Learned estimates of DFT results for possibly hypothetical materials:

[ML-DFT (r2SCAN)] CaAuO2 (Cc): electron effective mass = 1.13 mₑ
[ML-r²SCAN+rVV10] Y3ScS6 (R-3): electron effective mass = 1.73 mₑ
[ML-r²SCAN+rVV10] ScZn2InGa2O8 (Ibam): electron effective mass = 0.31 mₑ
[ML-r²SCAN+rVV10] La5Np2Pa3Se20 (R-3m): electron effective mass = 7.9 mₑ
[ML-DFT (r2SCAN)] Y2HfWO8 (I-4): electron effective mass = 3.5 mₑ
[ML-r²SCAN+U] Ba3CaNi2W2O12 (P1): electron effective mass = 3.9 mₑ
[ML-r²SCAN+U] Mo3As3Pb12O29 (C2/m): electron effective mass = 2.29 mₑ
[ML-r²SCAN+U] Bi6CoO8(SO4)2 (P2_1/c): electron effective mass = 1.15 mₑ
[ML-r²SCAN+rVV10] Sn2(PO4)Cl (Cmcm): electron effective mass = 0.59 mₑ
[ML-r²SCAN+U] MnSn2F6 (P-3m1): electron effective mass = 0.67 mₑ
[ML-r²SCAN+U] Mg3Fe2WO9 (P6_3mc): electron effective mass = 6.2 mₑ
[ML-r²SCAN+rVV10] C12H6N4 (P-1): electron effective mass = 3.5 mₑ